{"compound": "Pu2Hf6V18Ag4Au3", "space_group": "C2", "method": "ML-r²SCAN", "bare plasma frequency ωpl [eV]": 1.47}
{"compound": "Mg8Ti6Zn7Ga10Fe", "space_group": "R-3m", "method": "ML-r²SCAN", "bare plasma frequency ωpl [eV]": 2.49}
{"compound": "Pr5ZrPaCo2Hg3", "space_group": "P-6m2", "method": "ML-r2SCAN, from the Fermi surface", "average plasma frequency [eV]": 2.16}
{"compound": "WMnPt2", "space_group": "P4/mmm", "method": "ML-r²SCAN", "bare plasma frequency ωpl [eV]": 4.10}
{"compound": "Ba9Sr2Ca12Nd4Ti3", "space_group": "R-3", "method": "ML-r²SCAN", "bare plasma frequency ωpl [eV]": 1.08}
{"compound": "La5AuTe4", "space_group": "I4/mmm", "method": "ML-r²SCAN", "bare plasma frequency ωpl [eV]": 2.63}
{"compound": "Nb2Pd3Ga", "space_group": "C2", "method": "ML-r²SCAN", "bare plasma frequency ωpl [eV]": 3.50}
{"compound": "Sc2Au5Al", "space_group": "P63", "method": "ML-r²SCAN", "bare plasma frequency ωpl [eV]": 3.61}